{"formula": "(01-12)-oriented ZnGeS3 surface", "sg": "R-3", "case": "from the bulk band edges", "xc": "ML-HSE06 hybrid DFT", "IP [eV]": 6.73}
{"formula": "Sr9Cu2Zn4O14", "sg": "C2/m", "case": "Y on Sr's site, in the growth that favours it most", "xc": "ML-r2SCAN with HSE06 band edges", "remark": "further charges may be stable", "E_form (EF at midgap) [eV]": 0.55}
{"formula": "1L GaSe in contact with Rh (100)", "xc": "ML-r2SCAN+rVV10 with HSE06 band edges", "remark": "this method failed a lab check", "n-SBH [eV]": 1.09}
{"formula": "C20H20Br2CuN4O4", "sg": "P-1", "xc": "ML-r2SCAN+rVV10", "electron effective mass m* [m0]": 21.5}
{"formula": "Nb5Se4", "sg": "I4/m", "xc": "ML-r2SCAN meta-GGA", "ρ(300 K) [micro-ohm cm]": 88}
{"formula": "V2Ru3Ti", "sg": "P4/mmm", "xc": "ML-r2SCAN meta-GGA", "plasma energy ħω_p [eV]": 4.29}
{"formula": "Rb3Tl(SeO4)2", "sg": "P-3m1", "xc": "ML-r2SCAN meta-GGA", "formation energy per atom [eV per atom]": -1.35}
{"formula": "C13H16As2O3Cr", "sg": "I4mm", "xc": "ML-r2SCAN+rVV10", "hole effective mass [m0]": 16.4}
{"formula": "(102)-oriented CsPt9CuSiAs2 surface", "sg": "Pmma", "xc": "ML-BEEF-vdW, on RPBE's structures", "OOH adsorption energy (BEEF-vdW) [eV]": 3.09}
{"formula": "Mg7ZnCdB2Se12", "sg": "P-1", "xc": "ML-r2SCAN meta-GGA", "direction-averaged coefficient of linear thermal expansion (CLTE) at 300 K [ppm/°C]": 8.3}
{"formula": "β-AlGaO3/β-Al0.75In0.5Ga0.75O3 on β-Ga2O3(010)", "xc": "an ML model of a dielectric-dependent hybrid with spin–orbit coupling", "remark": "this method failed a lab check", "CBM of β-Al0.75In0.5Ga0.75O3 relative to β-AlGaO3 [eV]": -1.14}
{"formula": "LuGaF6", "sg": "R-3", "xc": "ML-r2SCAN meta-GGA", "hole effective mass [m0]": 8.5}
{"formula": "1L MoSe2–Pr0.7Ga0.3O1.5 interface", "xc": "ML-r2SCAN with hybrid band edges", "remark": "a learned potential made the glass; this method failed a lab check; 4f levels left out", "conduction band offset (barrier for electrons) [eV]": 2.78}
{"formula": "NaNp4O12", "sg": "Immm", "case": "(100) surface", "xc": "an ML model of the study of adsorption in HSE06 (starting from r2SCAN+rVV10's structures)", "energy of adsorption of CO from the Heyd–Scuseria–Ernzerhof (HSE06) functional [eV]": -0.21}
{"formula": "Zn (0001) on top of corundum-structured In2O3 (11−20)", "xc": "ML-r2SCAN+rVV10 with HSE06 band edges", "n-SBH [eV]": -0.59}
{"formula": "LiAgSc2S4", "sg": "Imma", "case": "at 300 K", "xc": "ML-r2SCAN+rVV10", "lattice thermal conductivity κ_pure of isotopically pure material [W/m-K]": 1.81}
{"formula": "interface of CdSe0.4375S0.5625 with GaSb on a (110) InAs substrate", "xc": "ML-HSE06 with spin–orbit coupling", "remark": "this method failed a lab check", "VBM of CdS0.5625Se0.4375 relative to GaSb [eV]": -1.71}
{"formula": "(021)-oriented Mg3TeSe2 surface", "sg": "Cmcm", "xc": "ML-r2SCAN+rVV10", "IP [eV]": 5.54}
{"formula": "PbZrO3/Sr0.5Pb0.5HfO3 on PbHfO3(001)", "xc": "an ML model of a dielectric-dependent hybrid with spin–orbit coupling", "remark": "this method failed a lab check", "VBM of PbZrO3 relative to Sr0.5Pb0.5HfO3 [eV]": 0.05}
{"formula": "Pd (111) on top of B-terminated MgB2 (0001)", "xc": "ML-r2SCAN+rVV10", "remark": "this method failed a lab check", "interface separation energy [J/m²]": 4.66}
{"formula": "interface of ZnTe0.5Se0.5 with Al0.75In0.25As on a (001) GaAs substrate", "xc": "ML-HSE06 with spin–orbit coupling", "remark": "this method failed a lab check", "VBM of ZnSe0.5Te0.5 relative to In0.25Al0.75As [eV]": 0.10}
{"formula": "orthorhombic AlGaN2 (010) [wurtzite (10-10)]/tetragonal CuBSe2 (101) heterojunction", "xc": "ML-r2SCAN+rVV10 with HSE06 band edges", "VBM of AlGaN2 relative to CuBSe2 [eV]": -1.82}
{"formula": "CuZn (110) on top of 4H-structured SiC (10−10)", "xc": "ML-r2SCAN+rVV10", "remark": "this method failed a lab check", "interface separation energy [J/m²]": 2.66}
{"formula": "amorphous tantalum zirconium silicon aluminum oxide (Ta0.46Zr0.22Si0.21Al0.11O2.175)", "xc": "ML-r2SCAN meta-GGA", "remark": "a learned potential made the glass", "DC dielectric constant": 13.3}
{"formula": "Sr2CoTaO6", "sg": "C2/m", "xc": "ML-r2SCAN meta-GGA", "formation energy per atom [eV per atom]": -2.85}
{"formula": "(211)-oriented SrMoZn2 surface", "sg": "Fm-3m", "xc": "ML-RPBE", "DFT-RPBE adsorption energy E_ads of Cl [eV]": -2.17}
{"formula": "Y4In3Te9", "sg": "R-3m", "xc": "ML-vdW-DF3-opt2", "estimated energy gap [eV]": 0.00}
{"formula": "MgTl2Se4 homobilayer", "xc": "ML-r2SCAN+rVV10", "remark": "this method failed a lab check", "separation energy per unit area [J/m²]": 0.275}
{"formula": "a-Si27.6Al5.4Y2.9O57.1N7.1", "xc": "ML-r2SCAN meta-GGA", "remark": "a learned potential made the glass", "formation energy [eV per atom]": -2.76}
{"formula": "LaTlH2Cl4", "sg": "P-6m2", "xc": "ML-r2SCAN+rVV10", "formation energy per atom [eV per atom]": -1.61}
{"formula": "Mg2S2Br3", "sg": "P-1", "xc": "ML-r2SCAN+D4", "shear modulus [GPa]": 8.6}
{"formula": "LaNi on a ZrO2 substrate, with 7 O/nm² at the interface", "xc": "ML-r2SCAN meta-GGA", "remark": "a learned potential made the glass; this method failed a lab check", "effective work function (EWF) [eV]": 3.55}